Machine-learning estimates, not calculations

Q: What does ML-predicted HSE06 give for a complex of substitutional potassium on the titanium sublattice and a hydrogen interstitial in rutile TiO2 (remark: shallow levels aren't counted)?
A: The transition level above valence band (+2/+1) is 0.56 eV.

Q: What does surrogate HSE06 give for the Be_Zr-Ca_Zr complex in monoclinic ZrO2 (remark: shallow levels aren't counted)?
A: The -1/-2 ionization level above the VBM is 1.42 eV.

Task: estimate the estimated HSE06 result for Se on O's site next to interstitial Cr in fluorite CeO2 (remark: shallow levels aren't counted).
Answer: transition level above valence band (+2/+1) 2.58 eV

Q: What does surrogate HSE06 give for F on O's site next to Mg on Zr's site in zircon, ZrSiO4 (remark: shallow levels aren't counted)?
A: The thermodynamic charge transition level (+1/-1) from the valence band is 0.7 eV.

Q: What does ML-estimated HSE06 give for the Na_Al-Sn_Al complex in wurtzite AlN (remark: shallow levels aren't counted)?
A: The thermodynamic charge transition level (+2/+1) from the valence band is 0.03 eV.

Q: What does surrogate HSE06 give for the F_As-Co_i complex in In0.5Ga0.5As, with In and Ga in alternate (001) planes (the real alloy is mostly random) (remark: shallow levels aren't counted)?
A: The location of ε(+2/+1) above the valence band edge is 0.04 eV.

Task: estimate the ML-estimated HSE06 result for Zn substituting for La beside a P atom occupying a La site in rhombohedral LaAlO3 (remark: shallow levels aren't counted).
Answer: ε(+1/-1) above the valence band maximum 3.29 eV

Task: estimate the estimated HSE06 result for the Na_Ca-C_i complex in CaF2 (space group Fm-3m) (remark: shallow levels aren't counted).
Answer: ε(+3/+1) referenced to the valence band edge 3.24 eV

Q: What does ML-HSE06 give for substitutional Sn on the In sublattice paired with Ta substituting for In in zinc-blende InP (remark: shallow levels aren't counted)?
A: The thermodynamic charge transition level (+3/+2) from the valence band is 0.68 eV.

Q: What does estimated HSE06 give for the V_O-Ni_i pair in monoclinic HfO2 (remark: shallow levels aren't counted)?
A: The ε(+3/+2) referenced to the valence band edge is 2.22 eV.

Task: estimate the surrogate HSE06 result for substitutional In on the Si site adjacent to one Si atom in an interstitial position in zinc-blende SiGe (space group F-43m) (an ordered alloy) (remark: shallow levels aren't counted).
Answer: position of the +1/-1 level above the VBM 0.87 eV

Task: estimate the surrogate HSE06 result for the 1NN complex of Mn on the Ge sublattice with one Zr atom in place of a host Ge atom in rutile GeO2 (remark: shallow levels aren't counted).
Answer: thermodynamic charge transition level (+1/0) from the valence band 1.26 eV